At the ML-DFT-r2SCAN level, a (1 1 0) slab of AgGaS2 (space group #14) shows a surface energy γ of 0.3 J/m^2. According to ML-r²SCAN+U, a (1 0 0) slab of MgTi3Cd2B6O18 (space group #139) has a surface energy γ of 0.9 J/m^2.